Crystal  Functional  Remark  Schottky barrier height for electrons [eV]
tetragonal Nb$_{21}$S$_8$(110)/cubic C(110) interface  ML-r2SCAN+rVV10 with HSE06 band edges  this method failed a lab check  4.29